Surrogate-model predictions

Formula & Space group & System & Functional & Result \\
\hline
WS2 & P63/mmc & tantalum migration by the interstitial mechanism, bulk 2H, charge 0 & surrogate HSE06 & migration enthalpy 1.42 eV \\
Al2O3 & - & Si_O–V_O complex with charge -2, corundum & ML-predicted HSE06 & migration barrier 5.11 eV \\
AlAs & F-43m & interstitial S carrying total charge 0, zinc-blende & ML-r2SCAN & kinetic barrier to long-range diffusion 1.11 eV \\
SiC & - & In substituting Si and migrating via a Si vacancy in the +1 charge state, 3C & ML-r2SCAN & migration energy 6.79 eV \\
SnO2 & - & Ti_int [+1], rutile & ML-r2SCAN & migration energy 0.97 eV \\
MgO & - & Mn interstitial carrying total charge +3, rock-salt & ML-HSE06 & hopping barrier for long-range diffusion 0.96 eV \\
CdTe & - & S in interstitial configuration in charge state 0, zinc-blende & surrogate HSE06 & migration barrier 0.64 eV \\
ZnSe & F-43m & -2 state of Nb on Zn moving with a neighbouring V_Zn, zinc-blende & estimated HSE06 & migration enthalpy 1.63 eV \\